glassy silicon lithium oxide (Li/(Si+Li) = 0.02) was studied in ML-r2SCAN+rVV10 (remark: a learned potential made the glass), where its ΔE_form equals -2.97 eV atom⁻¹.
amorphous Hf67Lu17Zr10Ta6 oxide was studied in ML-r2SCAN+rVV10 (remark: a learned potential made the glass), where its ΔE_form equals -3.70 eV atom⁻¹.
Within ML-r2SCAN, non-crystalline Nb–Fe (71 at.% Nb and 29 at.% Fe) (remark: a learned potential made the glass) is found to have a ΔE_form of 0.21 eV atom⁻¹.
glassy Zr–H (79 at.% Zr and 21 at.% H, 2.372 g/cc) was studied in ML-r2SCAN+rVV10 (remark: a learned potential made the glass), where its ΔE_form equals -0.06 eV atom⁻¹.